Estimates, from a fitted model

Specification: ML-estimated isotropic shear modulus of NiRhF5, 43 GPa
Ba6Ge5Pb6O14 features an ML-estimated energy gap of 2.12 eV.